Properties predicted by machine learning:

Task: estimate the ML-HSE06+SOC result for the InGaAs (37.5% In)/AlGaAs (93.75% Al) interface, strained to AlP0.875Sb0.125 (001) (remark: this method failed a lab check).
Answer: band offset VBM(In0.375Ga0.625As) − VBM(Al0.9375Ga0.0625As) 0.71 eV

Q: What does ML-HSE06+SOC give for the ZnSeTe (68.75% Te)/CdSSe (18.75% Se) interface, strained to Zn0.125Cd0.875Se (001) (remark: this method failed a lab check)?
A: The band offset VBM(ZnSe0.3125Te0.6875) − VBM(CdS0.8125Se0.1875) is 1.00 eV.

Q: What does ML-HSE06+SOC give for the ZnCdSe (50% Zn)/InAsP (12.5% P) interface, strained to In0.3125Al0.6875As (110) (remark: this method failed a lab check)?
A: The band offset VBM(Zn0.5Cd0.5Se) − VBM(InAs0.875P0.125) is -1.02 eV.

Q: What does ML-HSE06+SOC give for the AlGaAs (62.5% Al)/Al0.5Ga0.5As0.0625P0.9375 interface, strained to In0.125Al0.875As (001) (remark: this method failed a lab check)?
A: The band offset VBM(Al0.625Ga0.375As) − VBM(Al0.5Ga0.5As0.0625P0.9375) is 0.16 eV.